# Predictions of a model fitted to DFT for known or invented materials (not calculations)

Within ML-r2SCAN, ordered Ca0.8Sr0.2F2 [I4/m] is found to have a static k value of 7.3.

Within ML-PBEsol+U, Bi4Ru3O12 [I-43d] is found to have a static k value of 25.5.